Estimates from a network trained on simulations for real and hypothetical materials.

Crystal & Space group & Theory & Electron-phonon resistivity at 300 K [μΩ cm] \\
\hline
NdVAs & P63/mmc & ML-r2SCAN & 80 \\